{"formula": "monoclinic Li4In5Ag6Bi5S20", "sg": "P2/c", "xc": "ML-r2SCAN+rVV10", "remark": "without LO-TO splitting", "ω_max(Γ) [1/cm]": 357}
{"formula": "Lu2CuNiO5", "sg": "R-3", "xc": "ML-r2SCAN+U", "remark": "without LO-TO splitting", "ω_max(Γ) [1/cm]": 623}
{"formula": "tetragonal MgV2O6", "sg": "P42/mnm", "xc": "ML-DFT-r2SCAN", "remark": "without LO-TO splitting", "ω_max(Γ) [1/cm]": 845}
{"formula": "cubic ZnMn3O4", "sg": "P-43m", "xc": "ML-r2SCAN+U", "remark": "without LO-TO splitting", "ω_max(Γ) [1/cm]": 513}
{"formula": "triclinic NiP2W2O10", "sg": "P-1", "xc": "ML-DFT-r2SCAN", "remark": "without LO-TO splitting", "ω_max(Γ) [1/cm]": 1133}
{"formula": "triclinic C17H14CuN5S", "sg": "P-1", "xc": "ML-r2SCAN+rVV10", "remark": "without LO-TO splitting", "ω_max(Γ) [1/cm]": 3306}
{"formula": "trigonal K6PtRu2O12Cl2", "sg": "P-3m1", "xc": "ML-DFT-r2SCAN", "remark": "without LO-TO splitting", "ω_max(Γ) [1/cm]": 902}
{"formula": "monoclinic CaIn2Si2O8", "sg": "P21/c", "xc": "ML-DFT-r2SCAN", "remark": "without LO-TO splitting", "ω_max(Γ) [1/cm]": 1048}
{"formula": "cubic NaRa4B3N6", "sg": "Im-3m", "xc": "ML-DFT-r2SCAN", "remark": "without LO-TO splitting", "ω_max(Γ) [1/cm]": 1723}
{"formula": "triclinic TiO(SeO4)", "sg": "P-1", "xc": "ML-DFT-r2SCAN", "remark": "without LO-TO splitting", "ω_max(Γ) [1/cm]": 991}
{"formula": "tetragonal TiV3Fe4", "sg": "P4/mmm", "xc": "ML-DFT-r2SCAN", "remark": "without LO-TO splitting", "ω_max(Γ) [1/cm]": 310}
{"formula": "triclinic SrPdVO5", "sg": "P-1", "xc": "ML-DFT-r2SCAN", "remark": "without LO-TO splitting", "ω_max(Γ) [1/cm]": 871}
{"formula": "triclinic CsKMo3O10", "sg": "P1", "xc": "ML-r2SCAN+U", "remark": "without LO-TO splitting", "ω_max(Γ) [1/cm]": 977}
{"formula": "monoclinic SrCaFe2Pb4Se9", "sg": "Cc", "xc": "ML-DFT-r2SCAN", "remark": "without LO-TO splitting", "ω_max(Γ) [1/cm]": 271}
{"formula": "YAsS4", "sg": "I41/acd", "xc": "ML-DFT-r2SCAN", "remark": "without LO-TO splitting", "ω_max(Γ) [1/cm]": 451}
{"formula": "Zn2TeS", "sg": "Pmn21", "xc": "ML-r2SCAN+rVV10", "remark": "without LO-TO splitting", "ω_max(Γ) [1/cm]": 305}
{"formula": "Ca2Zn2As2O", "sg": "I4/mmm", "xc": "ML-DFT-r2SCAN", "remark": "without LO-TO splitting", "ω_max(Γ) [1/cm]": 405}
{"formula": "monoclinic Y6HfZr6O23", "sg": "P21/c", "xc": "ML-DFT-r2SCAN", "remark": "without LO-TO splitting", "ω_max(Γ) [1/cm]": 758}
{"formula": "CsHoZnSe3", "sg": "P-1", "xc": "ML-r2SCAN+rVV10", "remark": "without LO-TO splitting", "ω_max(Γ) [1/cm]": 232}
{"formula": "monoclinic Na2PdO3", "sg": "C2/m", "xc": "ML-DFT-r2SCAN", "remark": "without LO-TO splitting", "ω_max(Γ) [1/cm]": 554}
{"formula": "orthorhombic SrY2Te4", "sg": "Cmcm", "xc": "ML-r2SCAN+rVV10", "remark": "without LO-TO splitting", "ω_max(Γ) [1/cm]": 195}
{"formula": "tetragonal Na2BaSiO4", "sg": "I-42m", "xc": "ML-DFT-r2SCAN", "remark": "without LO-TO splitting", "ω_max(Γ) [1/cm]": 858}
{"formula": "monoclinic CdAl4P4S", "sg": "Cm", "xc": "ML-r2SCANh", "remark": "without LO-TO splitting", "ω_max(Γ) [1/cm]": 475}
{"formula": "triclinic Al4Ti3O12", "sg": "P1", "xc": "ML-DFT-r2SCAN", "remark": "without LO-TO splitting", "ω_max(Γ) [1/cm]": 846}
{"formula": "orthorhombic Ba3UAs4", "sg": "Fmm2", "xc": "ML-DFT-r2SCAN", "remark": "without LO-TO splitting", "ω_max(Γ) [1/cm]": 206}
{"formula": "trigonal Tb8CoGa3", "sg": "P-3c1", "xc": "ML-DFT-r2SCAN", "remark": "without LO-TO splitting", "ω_max(Γ) [1/cm]": 183}
{"formula": "monoclinic Ta3O7(OH)", "sg": "P21/m", "xc": "ML-r2SCAN+rVV10", "remark": "without LO-TO splitting", "ω_max(Γ) [1/cm]": 3579}
{"formula": "monoclinic AlCr3Sb3Pd2O18", "sg": "P21", "xc": "ML-DFT-r2SCAN", "remark": "without LO-TO splitting", "ω_max(Γ) [1/cm]": 772}
{"formula": "monoclinic KFeP2O7", "sg": "P21/c", "xc": "ML-r2SCAN+U", "remark": "without LO-TO splitting", "ω_max(Γ) [1/cm]": 1255}
{"formula": "orthorhombic Rb2Si3B2O10", "sg": "Fdd2", "xc": "ML-DFT-r2SCAN", "remark": "without LO-TO splitting", "ω_max(Γ) [1/cm]": 1264}
{"formula": "tetragonal Ca8TlBi4As5", "sg": "I-4m2", "xc": "ML-r2SCAN+rVV10", "remark": "without LO-TO splitting", "ω_max(Γ) [1/cm]": 227}
{"formula": "tetragonal LaCu2Bi2", "sg": "I4/mmm", "xc": "ML-DFT-r2SCAN", "remark": "without LO-TO splitting", "ω_max(Γ) [1/cm]": 167}